ML estimates for materials that may not exist:

We ran ML-r2SCAN+U and HSE06 on Na3FeO3 [Cc, monoclinic] and found that its electronic permittivity is 2.89.
When lead bismuth oxybromide (PbBiO2Br) [P-1, triclinic] is calculated with ML-r2SCAN, the electronic permittivity is 5.29.
When CoGaO3 [C2/m, monoclinic] is calculated with ML-r2SCAN, the electronic permittivity by r2SCAN is 5.56.
We ran ML-HSE06 on Fe(SPN)2 [C2/m, monoclinic] and found that its electronic permittivity is 5.78.
We ran ML-r2SCAN on NdYBr3 [C2/m, monoclinic] and found that its electronic permittivity by r2SCAN is 7.47.
We ran ML-HSE06, on the structure from HSEsol on Sm6NpO12 [R-3] and found that its electronic permittivity in HSE06 is 3.98.
We ran ML-r2SCAN on Ba6CdGe3O13 [Pbam, orthorhombic] and found that its electronic permittivity is 3.54.
We ran ML-r2SCAN on MgSeO4·H2O [C2/c] and found that its electronic permittivity is 2.61.
We ran ML-r2SCANh on LiRhSi2O6 [C2/c, monoclinic] and found that its electronic permittivity is 3.55.
We ran ML-r2SCAN on KBeScS3 [Cmcm, orthorhombic] and found that its electronic permittivity by r2SCAN is 4.83.
When Pt3Hf2SnS12 [C2/m] is calculated with ML-HSE06, the electronic permittivity is 8.2.
When Ca2TiSiO6 [Fm-3m, cubic] is calculated with ML-HSE06, the electronic permittivity is 4.26.
We ran ML-r2SCAN and r2SCAN+rVV10 on Zn4(Pt2S6)3 [C2/c, monoclinic] and found that its electronic permittivity is 10.3.
When K2TlCuTe2 [R-3c] is calculated with ML-HSE06, the electronic permittivity is 6.38.
When Pb2CO4 [P21/c, monoclinic] is calculated with ML-B3LYP, the electronic permittivity is 4.02.
We ran ML-r2SCAN on Be6B3ClO9F2 [R-3c, rhombohedral] and found that its electronic permittivity by r2SCAN is 2.35.
When MgCdTe2 [R3m, rhombohedral] is calculated with ML-r2SCAN, the electronic permittivity by r2SCAN is 6.11.
When GeSeO4 [Pmc21, orthorhombic] is calculated with ML-r2SCAN, the electronic permittivity by r2SCAN is 3.58.
We ran ML-r2SCAN on Be4Si3N2O7 [Cc, monoclinic] and found that its electronic permittivity by r2SCAN is 3.05.
When NiBeSe2 [I-42d, tetragonal] is calculated with ML-HSEsol, the electronic permittivity is 7.87.
When strontium metaphosphate (SrP2O6) [Pnma, orthorhombic] is calculated with ML-r2SCANh, the electronic permittivity is 2.50.
We ran ML-HSE06 on silver thiogallate (AgGaS2) [I-42d, tetragonal] and found that its electronic permittivity is 5.78.
We ran ML-HSE06 on BaCa3Ti4O12 [Pm, monoclinic] and found that its electronic permittivity is 4.97.
When Ag4TiTe4 [I-42m, tetragonal] is calculated with ML-r2SCAN, the electronic permittivity by r2SCAN is 9.5.